| Formula | Space group | Case | Theory | VBM depth below vacuum [eV] |
|---|---|---|---|---|
| BaY2NiO5 (211) surface | Immm | from the bulk band edges | ML-r²SCAN+U | 4.72 |